Machine-learning estimates, not calculations

Crystal & Functional & Remark & Work of separation (WoS) [J/m2] \\
\hline
Ge (111) on a hexagonal CdS (0001)A substrate & ML-r²SCAN+rVV10 & - & 1.21 \\
P63/mmc TiSe(10-10) on P-3m1 MgAl2C2(10-11) & ML-r²SCAN+rVV10 & this method failed a lab check: work of separation & 1 \\